Machine-learning estimates for materials that may not exist (not calculations):

Q: What does ML-r2SCAN+rVV10 give for CsSm₂Ag₃Te₅ (Cmcm)?
A: The elastic stiffness C11 is 66 GPa.

Task: estimate the ML-r²SCAN result for NbMgPd₂ (P4/mmm).
Answer: elastic stiffness C11 256 GPa